Task: estimate the ML-r2SCAN+rVV10 result for amorphous Si78W22 oxide (remark: a learned potential made the glass).
Answer: ΔE_f -2.7 eV per atom

Task: estimate the ML-HSE06 on a learned potential's paths result for O migration by the vacancy mechanism in AcMoO4Br (C2/m) (charge: -2, path: the easiest).
Answer: E_mig 0.6 eV

Task: estimate the ML-r2SCAN+rVV10 result for F-43m InP(110) on I-42d CuGaSe2(110) (remark: this method failed a lab check).
Answer: ideal work of separation (W_sep) 1.2 J m-2

Q: What does ML-r2SCAN+rVV10 give for non-crystalline SrO-BaO (39 mol% BaO, balance SrO) (remark: a learned potential made the glass)?
A: The dens. is 4.9 g/cm3.

Q: What does ML-HSE06 give for nickel at the bismuth position (NiBi) in Sr2Bi2O2Se3 (C2/m, monoclinic) (remark: further charges may be stable)?
A: The trap level E_t − E_v (-/0) is 0.0 eV.

Q: What does ML-HSE06 on a learned potential's paths give for vacancy-mediated cadmium self-diffusion in CdTb4As4Te (R3m, rhombohedral) (ion charge: 2, path: the easiest)?
A: The E_mig is 1.4 eV.

Q: What does ML-r2SCAN+rVV10 give for non-crystalline ZnO-GeO2-SnO2-In2O3 (molar ratio 55.5:26.2:13.6:4.7) (remark: a learned potential made the glass)?
A: The Young's modulus of elasticity is 94 GPa.

Task: estimate the ML-r2SCAN+rVV10 result for non-crystalline SrO-HfO2 (molar ratio 92:8) (remark: a learned potential made the glass).
Answer: Young's modulus of elasticity 55 GPa

Q: What does ML-r2SCAN+rVV10 give for 1L h-BN on a TiTe2 electrode?
A: The work of adhesion W_adh for rigid separation is 0.3 J m-2.

Q: What does ML-HSE06 give for aluminum at the zinc position (AlZn) in ZnIn2TeSe3 (P1, triclinic) (remark: further charges may be stable)?
A: The trap level E_t − E_v (0/+) is 1.7 eV.

Q: What does ML-r²SCAN give for a dilute Si solute in Zr (P63/mmc)?
A: The enthalpy of solution from the pure element is -1.0 eV.

Task: estimate the ML-r2SCAN+rVV10 result for a (10-10)-oriented AlZr4N3 surface (P63/mmc, hexagonal).
Answer: workfunction 3.1 eV

Q: What does ML-r2SCAN+rVV10 give for K3Sc4Te8 (C2/m, monoclinic)?
A: The bulk modulus K is 30 GPa.

Q: What does an ML model of a dielectric-dependent hybrid + spin-orbit coupling give for the junction between LaAl0.75Lu0.25O3 and Sr0.5Pb0.5Zr0.25Sn0.75O3, (001) orientation, at the in-plane lattice constant of GdScO3 (remark: this method failed a lab check)?
A: The VBM of LaAl0.75Lu0.25O3 relative to Sr0.5Pb0.5Zr0.25Sn0.75O3 is -0.3 eV.

Q: What does ML-r²SCAN give for Tb2Si2O7 (terbium disilicate) (Pnma, orthorhombic)?
A: The electron band mass is 0.5 mₑ.

Task: estimate the ML-r2SCAN+rVV10 result for ZrPtGe(001) on a SrGa4(112) substrate (remark: this method failed a lab check).
Answer: ideal work of separation (W_sep) 2.4 J m-2

Task: estimate the ML-r2SCAN+rVV10 result for Ca3BiN(100) on a CuInS2(110) substrate (remark: this method failed a lab check).
Answer: ideal work of separation (W_sep) 1.3 J m-2

Task: estimate the ML-r2SCAN+rVV10 result for monolayer SnO on Cu(110).
Answer: work of adhesion W_adh for rigid separation 1.2 J m-2

Q: What does ML-r2SCAN with HSE06 band edges give for B vacancy in Cu2GaBS4 (I-4) (in the growth that favours it most) (remark: further charges may be stable)?
A: The formation energy with the Fermi level at midgap is 0.8 eV.

Task: estimate the ML-B3LYP result for ordered BeSi0.25Ge0.75Au2Se4 (I-4, tetragonal).
Answer: low-frequency dielectric constant 13

Task: estimate the ML-r2SCAN+U result for SrMn2(AsS4)2 (R-3, rhombohedral) (for T = 300 K).
Answer: lattice thermal conductivity without isotope scattering 0.7 W/m-K

Task: estimate the ML-r²SCAN result for LaIrZn2 (Cmcm, orthorhombic).
Answer: r2SCAN plasma frequency 3.9 eV

Task: estimate the ML-RPBE result for a (0001)-oriented ordered SrCd0.5Zn1.5P2 surface (P-3m1, trigonal).
Answer: RPBE adsorption energy of H 0.6 eV

Task: estimate the ML-r²SCAN result for V2Mo3Sc (R-3m, rhombohedral).
Answer: G 62 GPa